Neural-network predictions for possibly hypothetical materials (not simulated directly).

ML-DFT-r2SCAN run on Ca2Mg5Zn2Ga in P4/mbm finished: CIE 1976 lightness = 90.4
ML-DFT-r2SCAN run on Ir3CuAg2 in No. 123 finished: CIE 1976 lightness = 86.1